Machine-learning estimates (not simulated directly):

When Ra$_4$Cu$_3$Ni$_3$Se$_{10}$ in Cmmm, #65 is calculated with ML-r²SCAN, the elastic shear modulus is 20.7 GPa. When a-SiO$_2$/a-HfO$_2$ (oxide layer: 50% Gd + 50% Zr, 3.6×10¹⁴ cations/cm²) is calculated with ML-r²SCAN (remark: a learned potential made the glass; this method failed a lab check; the HfO2 is largely crystalline), the change in threshold voltage is -0.257 V.